Machine-learning estimates for real and hypothetical materials (not simulated directly).

## NaScO2 (I4_1/amd, tetragonal)
ML-DFT-r2SCAN results
low-frequency dielectric constant: 17

## MnScInS3 (Pnma, orthorhombic)
ML-r²SCAN and r²SCAN+rVV10 results
low-frequency dielectric constant: 25

## Ba2CaBi2 (Ibam, orthorhombic)
ML-r²SCAN and r²SCAN+rVV10 results
low-frequency dielectric constant: 18

## lead manganite (P6_3/mmc, hexagonal)
ML-r²SCAN+U results
low-frequency dielectric constant: 56

## SmMoO4Br (Immm, orthorhombic)
ML-DFT-r2SCAN results
low-frequency dielectric constant: 10

## CdZr2O5 (Cmcm, orthorhombic)
ML-DFT-HSE06 results
low-frequency dielectric constant: 13

## Ag3SnF7 (Cm, monoclinic)
ML-DFT-r2SCAN results
low-frequency dielectric constant: 11

## Sr2CrRuO6 (C2/m, monoclinic)
ML-r²SCAN+U+rVV10 and HSE06 results
low-frequency dielectric constant: 23